At the ML-r2SCAN level, the (100) surface of HCsO (I4/mmm) shows a surface energy γ of 0.18 J/m^2.
At the ML-r2SCAN level, a (010) slab of Sm₃Ga₃Ge₂ (Cmcm) shows a surface energy γ of 0.83 J/m^2.
At the ML-r2SCAN level, the (010) surface of PbRu2Re2O12 (Fmmm) shows a surface energy γ of 0.48 J/m^2.
According to ML-r2SCAN, the (113) surface of VNi4Al (C2/m) has a surface energy γ of 2.24 J/m^2.
At the ML-r2SCAN level, a (401) slab of RhIr₂Te₆ (C2/m) shows a surface energy γ of 0.63 J/m^2.
According to ML-r2SCAN, a (101̄4) slab of BaGe₆ (R3̄m) has a surface energy γ of 0.54 J/m^2.
According to ML-r2SCAN, a (105) slab of Mg₃HgO₄ (I4̄2m) has a surface energy γ of 1.26 J/m^2.
According to ML-r2SCAN, a (111) slab of Sc₂₁In₆AuN₄O (Cm) has a surface energy γ of 1.40 J/m^2.